Estimated by a model fitted to DFT

## 4H-SiC [P63mc], Cl interstitial beside Te on the C site
ML-HSE06 results
remark: shallow levels aren't counted
+1/-1 thermodynamic level below the CBM: 0.4 eV

## zinc-blende ZnTe, Mg occupying one Zn site as a nearest neighbour of the Co_i defect
ML-estimated HSE06 results
remark: shallow levels aren't counted
E_C − ε(+1/0): 0.2 eV

## HfZrO4 [Pc], extra, interstitial O atom beside interstitial Fe, an ordered alloy
surrogate HSE06 results
remark: shallow levels aren't counted
+2/+1 transition level relative to the CBM (downward): 3.75 eV

## α-Al2O3, Cu_Al-N_O pair
estimated HSE06 results
remark: shallow levels aren't counted
+4/+3 level below the conduction band minimum: 7.93 eV

## diamond-cubic Ge, O atom occupying a Ge site next to a F atom at an interstitial site
estimated HSE06 results
remark: shallow levels aren't counted
transition level below conduction band (+1/-1): 0.12 eV

## bixbyite Y2O3, one La atom in place of a host Y atom adjacent to the C-on-Y substitution
ML-estimated HSE06 results
remark: shallow levels aren't counted
transition level below conduction band (+4/+3): 5.61 eV

## m-ZrO2, interstitial Cl directly beside the Si-on-Zr substitution
surrogate HSE06 results
remark: shallow levels aren't counted
energy of the 0/-1 transition below the conduction band bottom: 1.63 eV

## m-HfO2, Sn on Hf's site next to Te on O's site
ML-HSE06 results
remark: shallow levels aren't counted
ε(0/-2) measured down from the conduction band edge: 1.16 eV

## InGaZnO4 [P2/m], Ba on Ga's site next to interstitial vanadium (V, which isn't a vacancy), an ordered alloy
ML-predicted hybrid DFT (HSE06) results
remark: shallow levels aren't counted
Ec − ε(+3/+2): 2.95 eV

## silicon, complex of the N_Si substitutional defect and the Li_i defect at nearest-neighbour separation
estimated HSE06 results
remark: shallow levels aren't counted
charge transition level (+1/0) below the conduction band minimum: 1.13 eV

## cubic BAs [F-43m], complex of Be on the B site and an extra, interstitial Fe atom
surrogate HSE06 results
remark: shallow levels aren't counted
ε(+1/0) measured down from the conduction band edge: 1.23 eV

## cubic GaAs, Nb on Ga's site next to Sr on Ga's site
ML-HSE06 results
remark: shallow levels aren't counted
energy of the 0/-1 transition below the conduction band bottom: 0.33 eV

## β-Ga2O3, Fe in place of one Ga atom paired with a Cr interstitial
ML-estimated HSE06 results
remark: shallow levels aren't counted
transition level below conduction band (+1/0): 0.76 eV

## α-quartz SiO2 [P3221], As on Si's site next to interstitial K
ML-HSE06 results
remark: shallow levels aren't counted
E_C − ε(0/-2): 0.68 eV

## rutile SnO2, Cd on Sn's site next to Fe on Sn's site
surrogate HSE06 results
remark: shallow levels aren't counted
charge transition level (+2/+1) below the conduction band minimum: 2.78 eV

## bixbyite In2O3, Be_In-Te_O complex
estimated HSE06 results
remark: shallow levels aren't counted
CBM-referenced depth of ε(+1/-1): 0.63 eV